Estimated by a model fitted to DFT

surrogate r2SCAN+rVV10 gives hexagonal close-packed Os(10-10)/CuAu-I-type MnPt(001) a work of separation of 5.1 J/m².
surrogate r2SCAN+rVV10 predicts that tetragonal Ta5Si3(110)/Chevrel-phase Mo3Te4(01-12) has a work of separation of 2.3 J/m².
surrogate r2SCAN+rVV10 gives W(110) on LaInO3(010) (orthorhombic perovskite structure) (remark: this method failed a lab check: a work of adhesion's change between two substrates) a work of separation of 2.9 J/m².
surrogate r2SCAN+rVV10 predicts that the CoAl(110)/Ta2O5(100) interface (remark: this method failed a lab check: a work of adhesion's change between two substrates) has a work of separation of 1.2 J/m².
surrogate r2SCAN+rVV10 gives orthorhombic TaNi3(010)/hexagonal Mn5Ge3(10-10) a work of separation of 3.8 J/m².
surrogate r2SCAN+rVV10 predicts that cubic LiCl(100)/C-type Ho2O3(110) has a work of separation of 0.7 J/m².
surrogate r2SCAN+rVV10 predicts that cubic ScPt3(100)/α-Ta(100) has a work of separation of 5.2 J/m².
surrogate r2SCAN+rVV10 predicts that C49 ZrSi2(001)/bct In(001) has a work of separation of 1.5 J/m².
surrogate r2SCAN+rVV10 gives hexagonal Ti2GaC(0001)/rhombohedral NiCl2(0001) (remark: this method failed a lab check: work of separation) a work of separation of 0.6 J/m².
surrogate r2SCAN+rVV10 predicts that hexagonal AlB2(0001)/TiSi2(111) [Fddd] has a work of separation of 1.9 J/m².
surrogate r2SCAN+rVV10 gives NaCl-type NdS(100)/orthorhombic PdSe2(001) (remark: this method failed a lab check: work of separation) a work of separation of 1.2 J/m².
surrogate r2SCAN+rVV10 predicts that Fm-3m TiN(100) on Pnnm OsP2(101) (remark: this method failed a lab check: work of separation) has a work of separation of 2 J/m².